# Estimates from a network trained on simulations for possibly hypothetical materials

At the ML-DFT-r2SCAN level, Ta4GeBi in C2/c shows a (ρλ)_max (worst transport axis) of 29.1 ×10⁻¹⁶ Ω m².
At the ML-DFT-r2SCAN level, CaAu2Ga2 in I4/mmm shows a (ρλ)_max (worst transport axis) of 14.3 ×10⁻¹⁶ Ω m².
According to ML-DFT-r2SCAN, SbPd4Sn4 in I4/m has a (ρλ)_max (worst transport axis) of 23.6 ×10⁻¹⁶ Ω m².
According to ML-DFT-r2SCAN, Y6Pd2Ir in Immm has a (ρλ)_max (worst transport axis) of 43.6 ×10⁻¹⁶ Ω m².
At the ML-DFT-r2SCAN level, SrYMg2Ga2Ge4 in P1 shows a (ρλ)_max (worst transport axis) of 46.1 ×10⁻¹⁶ Ω m².
According to ML-DFT-r2SCAN, MnFe2B3 in Cmcm has a (ρλ)_max (worst transport axis) of 18.4 ×10⁻¹⁶ Ω m².
According to ML-DFT-r2SCAN, Zn20Co7Pt12 in Pm has a (ρλ)_max (worst transport axis) of 26.1 ×10⁻¹⁶ Ω m².
At the ML-DFT-r2SCAN level, TiCuGa2 in P4/mmm shows a (ρλ)_max (worst transport axis) of 14.1 ×10⁻¹⁶ Ω m².
According to ML-r²SCAN+rVV10, SrLa5Se6 in C2/m has a (ρλ)_max (worst transport axis) of 20.5 ×10⁻¹⁶ Ω m².
At the ML-DFT-r2SCAN level, LaRh6Al3Sb in P-6m2 shows a (ρλ)_max (worst transport axis) of 22.9 ×10⁻¹⁶ Ω m².
According to ML-DFT-r2SCAN, NiIrCu in P-3m1 has a (ρλ)_max (worst transport axis) of 16.9 ×10⁻¹⁶ Ω m².
At the ML-DFT-r2SCAN level, Nb2Si3Co in P63/mmc shows a (ρλ)_max (worst transport axis) of 21.9 ×10⁻¹⁶ Ω m².
At the ML-DFT-r2SCAN level, Sr2PtGe3 in P6/mmm shows a (ρλ)_max (worst transport axis) of 42.9 ×10⁻¹⁶ Ω m².
At the ML-r²SCAN+rVV10 level, Y6AlRh2Te3 in C2/m shows a (ρλ)_max (worst transport axis) of 42.7 ×10⁻¹⁶ Ω m².
At the ML-DFT-r2SCAN level, YMgCu2Si2 in P-3m1 shows a (ρλ)_max (worst transport axis) of 16.4 ×10⁻¹⁶ Ω m².
According to ML-DFT-r2SCAN, LiSc2Pt2 in Immm has a (ρλ)_max (worst transport axis) of 21.0 ×10⁻¹⁶ Ω m².
At the ML-DFT-r2SCAN level, CaAu4Ge2 in Cmmm shows a (ρλ)_max (worst transport axis) of 15.1 ×10⁻¹⁶ Ω m².
According to ML-DFT-r2SCAN, K7P4 in P-6m2 has a (ρλ)_max (worst transport axis) of 413 ×10⁻¹⁶ Ω m².
According to ML-DFT-r2SCAN, V10Ge6P in P-31m has a (ρλ)_max (worst transport axis) of 25.5 ×10⁻¹⁶ Ω m².
According to ML-DFT-r2SCAN, LaCd2 in Imma has a (ρλ)_max (worst transport axis) of 20.7 ×10⁻¹⁶ Ω m².
According to ML-DFT-r2SCAN, LaSc4In2 in P4_2/mnm has a (ρλ)_max (worst transport axis) of 47.1 ×10⁻¹⁶ Ω m².
According to ML-DFT-r2SCAN, Sr4Li2Ag3Rh3 in P31m has a (ρλ)_max (worst transport axis) of 46.1 ×10⁻¹⁶ Ω m².
At the ML-DFT-r2SCAN level, Ca5ScIn2Ga2 in I-4m2 shows a (ρλ)_max (worst transport axis) of 70 ×10⁻¹⁶ Ω m².
According to ML-r²SCAN+rVV10, CuGeS3 in C2/m has a (ρλ)_max (worst transport axis) of 169 ×10⁻¹⁶ Ω m².
At the ML-DFT-r2SCAN level, BaAlC3 in Fmm2 shows a (ρλ)_max (worst transport axis) of 88 ×10⁻¹⁶ Ω m².
According to ML-DFT-r2SCAN, Pd3ZnAl in Cmcm has a (ρλ)_max (worst transport axis) of 12.6 ×10⁻¹⁶ Ω m².
At the ML-DFT-r2SCAN level, CoTl4S8 in P63/mmc shows a (ρλ)_max (worst transport axis) of 160 ×10⁻¹⁶ Ω m².
According to ML-DFT-r2SCAN, Ga16Co2Ru4Rh in Pmmm has a (ρλ)_max (worst transport axis) of 57 ×10⁻¹⁶ Ω m².
At the ML-DFT-r2SCAN level, Y3Ni2Sn4 in C2/m shows a (ρλ)_max (worst transport axis) of 37.6 ×10⁻¹⁶ Ω m².
At the ML-DFT-r2SCAN level, URhP2 in I4/mmm shows a (ρλ)_max (worst transport axis) of 60 ×10⁻¹⁶ Ω m².
At the ML-DFT-r2SCAN level, RhCu2Ga4 in I4/mmm shows a (ρλ)_max (worst transport axis) of 12.0 ×10⁻¹⁶ Ω m².
According to ML-DFT-r2SCAN, Sr2Pd6AuBi in R-3 has a (ρλ)_max (worst transport axis) of 47.8 ×10⁻¹⁶ Ω m².